Fe (110) in contact with Li-ended LiAlO₂ (101) by ML-r2SCAN+rVV10 (remark: this method failed a lab check) → work of separation 0.97 J/m2
CuZn (110) in contact with HfGeO₄ (112) by ML-r2SCAN+rVV10 (remark: this method failed a lab check) → work of separation 1.57 J/m2
W(110) on ZnTiO3(0001) (ilmenite structure) by ML-r2SCAN+rVV10 (remark: this method failed a lab check) → work of separation 1.56 J/m2
Tl (0001) in contact with LaOBr (001) by ML-r2SCAN+rVV10 (remark: this method failed a lab check) → work of separation 0.26 J/m2